Machine-learning estimates for possibly hypothetical materials (not first-principles results):

[ML-r²SCAN+rVV10] Mo(110)/Gd2Ti2O7(100) (remark: this method failed a lab check): interfacial work of separation = 1.48 J/m2
[ML-r²SCAN+rVV10] amorphous Si0.4Ca0.39B0.21O1.505 (remark: a learned potential made the glass): mass density = 2.64 g/cm³